Estimates for ideal, clean interfaces

Task: estimate the ML-predicted r²SCAN+rVV10 result for Ibam SiS2(110) on Cm InGa3N4(010) [wurtzite (11-20)].
Answer: work of separation 0.33 J/m²

Task: estimate the ML-predicted r²SCAN+rVV10 result for Nb3Se4(10-10) on top of NbGe2(10-10).
Answer: work of separation 2.14 J/m²

Q: What does ML-predicted r²SCAN+rVV10 give for Pnma NiSi(111) on P63/mmc Er(10-10)?
A: The work of separation is 3.82 J/m².

Task: estimate the ML-predicted r²SCAN+rVV10 result for Ni3Se2(10-11) on top of Cu(111).
Answer: work of separation 1.86 J/m²

Task: estimate the ML-predicted r²SCAN+rVV10 result for PrHg(100) on top of Na(100).
Answer: work of separation 0.93 J/m²

Q: What does ML-predicted r²SCAN+rVV10 give for the Ti-terminated Ti5Si3(10−11) (Mn5Si3 structure)–Nb(110) interface (remark: this method has passed no lab check, and failed one on pairs that react)?
A: The work of separation is 4 J/m².

Task: estimate the ML-predicted r²SCAN+rVV10 result for Pd(111) on top of PdAs2(111).
Answer: work of separation 3.38 J/m²

Q: What does ML-predicted r²SCAN+rVV10 give for LaBi(100) on top of CoSi2(111)?
A: The work of separation is 1.58 J/m².